Task: estimate the ML-r2SCAN result for the ordered GaAs0.5P0.5(0 0 1) surface (P-4m2) (from the bulk band edges).
Answer: electron affinity 3.37 eV

Task: estimate the ML-r²SCAN+U result for the Fe2Al2O5(0 1 -1) surface (P-1) (from the bulk band edges).
Answer: electron affinity 2.16 eV

Q: What does ML-r²SCAN+rVV10 give for the SrTe(1 1 0) surface (Fm-3m) (from the bulk band edges)?
A: The electron affinity is 2.58 eV.

Q: What does ML-HSE06 give for the (100) surface of V3Ge2AsO14 (Pnnm) (from the bulk band edges)?
A: The electron affinity is 6.08 eV.